Estimated by a model fitted to DFT

ML-estimated r²SCAN+rVV10 predicts that Pnma BaCO3(001) on R-3 MgPSe3(0001) has a separation work of 0.27 J m-2.
ML-estimated r²SCAN+rVV10 gives orthorhombic Mo2C(010) on top of tetragonal Hf2Ge(112) a separation work of 5.04 J m-2.
ML-estimated r²SCAN+rVV10 gives orthorhombic Ni2Ge(101) on top of hexagonal BaAg5(10-10) a separation work of 1.87 J m-2.
ML-estimated r²SCAN+rVV10 gives P63/mmc La(0001) on Pnma NiSi(011) a separation work of 3.18 J m-2.
ML-estimated r²SCAN+rVV10 gives Sc2O3(110) with a Pd(001) overlayer (remark: this method failed a lab check: a work of adhesion's change between two substrates) an ideal work of separation (W_sep) of 1.34 J m-2.
ML-estimated r²SCAN+rVV10 gives hexagonal CrSb(10-10) on top of B27-TiB(101) a separation work of 2.61 J m-2.
ML-estimated r²SCAN+rVV10 predicts that Pm-3m BaMoO3(100) on I4/mcm CuAl2(110) has a separation work of 2.24 J m-2.
ML-estimated r²SCAN+rVV10 gives tetragonal PdSe(100) on top of cubic Rb2PtCl6(111) a separation work of 0.37 J m-2.
ML-estimated r²SCAN+rVV10 predicts that trigonal Te(10-10) on top of orthorhombic PdSe2(001) has a separation work of 0.38 J m-2.
ML-estimated r²SCAN+rVV10 gives P63/mmc CrSb(10-10) on F-43m GaN(111)B (remark: this method failed a lab check: work of separation) a separation work of 1.89 J m-2.
ML-estimated r²SCAN+rVV10 predicts that Pm-3m TiRu(110) on Fm-3m Ag(110) has a separation work of 2.67 J m-2.
ML-estimated r²SCAN+rVV10 gives AlB2-type YbSi2(10-11) on top of tetragonal TiAlN2(110) [rock salt (100)] a separation work of 1.12 J m-2.
ML-estimated r²SCAN+rVV10 gives HfC(001) with a Sr(111) overlayer (remark: this method has passed no lab check, and failed one on pairs that react) an ideal work of separation (W_sep) of 1.33 J m-2.
ML-estimated r²SCAN+rVV10 gives fcc Rh(100) on top of tetragonal LaCuOS(101) (remark: this method failed a lab check: work of separation) a separation work of 2.08 J m-2.
ML-estimated r²SCAN+rVV10 gives tetragonal TiGa3(112) on top of rhombohedral CaCO3(10-14) (remark: this method failed a lab check: work of separation) a separation work of 0.66 J m-2.
ML-estimated r²SCAN+rVV10 gives Cmcm Fe3Al2Si4(001) on Immm Nb3B4(001) a separation work of 4.59 J m-2.